Estimates from a network trained on simulations:

When LaFe2Au4Zn (R-3m) is calculated with ML-DFT-r2SCAN, the imaginary part of the dielectric constant at a wavelength of 633 nm is 20.

We ran ML-DFT-r2SCAN on ScCo2GaAs (I4mm) and found that its imaginary part of the dielectric constant at a wavelength of 633 nm is 15.

We ran ML-DFT-r2SCAN on Ir2SnGa (Pmn21) and found that its imaginary part of the dielectric constant at a wavelength of 633 nm is 17.

When Sc2Ni2Te (C2/m) is calculated with ML-DFT-r2SCAN, the imaginary part of the dielectric constant at a wavelength of 633 nm is 16.

We ran ML-DFT-r2SCAN on LaMgZn4 (P6/mmm) and found that its imaginary part of the dielectric constant at a wavelength of 633 nm is 19.

When Cu2SnCo (Pmmn) is calculated with ML-r²SCAN+rVV10, the imaginary part of the dielectric constant at a wavelength of 633 nm is 23.

We ran ML-DFT-r2SCAN on HfTaAg (P-62m) and found that its imaginary part of the dielectric constant at a wavelength of 633 nm is 22.

We ran ML-DFT-r2SCAN on La2YRh4Ge3 (P-4m2) and found that its imaginary part of the dielectric constant at a wavelength of 633 nm is 16.

We ran ML-DFT-r2SCAN on Fe6RhGe (P4/mmm) and found that its imaginary part of the dielectric constant at a wavelength of 633 nm is 21.

We ran ML-DFT-r2SCAN on Fe4Cu5Ga (P4/mmm) and found that its imaginary part of the dielectric constant at a wavelength of 633 nm is 16.

When PdPt2Ni5 (I4/mmm) is calculated with ML-DFT-r2SCAN, the imaginary part of the dielectric constant at a wavelength of 633 nm is 20.

We ran ML-DFT-r2SCAN on Sc2Ir12P7 (P-6) and found that its imaginary part of the dielectric constant at a wavelength of 633 nm is 18.

We ran ML-DFT-r2SCAN on BaMg2PtGa (I4mm) and found that its imaginary part of the dielectric constant at a wavelength of 633 nm is 13.

We ran ML-DFT-r2SCAN on Ta2NbAu (P4/mmm) and found that its imaginary part of the dielectric constant at a wavelength of 633 nm is 23.

We ran ML-DFT-r2SCAN on Fe6Cu6Tc5Ge4As6 (P-42m) and found that its imaginary part of the dielectric constant at a wavelength of 633 nm is 23.

When Sr2Pd4Au3Al (P-4m2) is calculated with ML-DFT-r2SCAN, the imaginary part of the dielectric constant at a wavelength of 633 nm is 14.